Estimated by a model fitted to DFT

estimated r2SCAN+rVV10 run on tetragonal TaAs(001)/orthorhombic RuP2(010) interface (remark: this method failed a lab check: work of separation) finished: interfacial work of separation = 3.8 J m-2